Predictions of a model fitted to DFT for possibly hypothetical materials (not calculations).

## Ni2NbSb (space group Fm-3m), (110) surface
ML-r2SCAN meta-GGA results
adsorption energy of NH3 by r2SCAN: -1.09 eV

## Li$_{3}$TmTi$_{9}$V$_{3}$Sn$_{4}$ (space group #70), (011) slab
ML-r2SCAN meta-GGA results
adsorption energy of H by r2SCAN: -1.20 eV

## K2NaNbO4 (space group I-4), (102) surface
an ML model of the study of adsorption in HSE06+D4 (starting from r2SCAN's structures) results
adsorption energy of H by HSE06+D4: 0.56 eV

## zirconium trisulfide (ZrS$_{3}$) (space group #11), (001) slab
ML-r2SCAN meta-GGA results
adsorption energy of OH by r2SCAN: 1.66 eV